FeGeNbNi<sub>2</sub>Zn (Pnma, no. 62), Zn–Nb antisite pair, charge: 0 by ML-r2SCAN -> site-exchange energy for two neighboring atoms 1.01 eV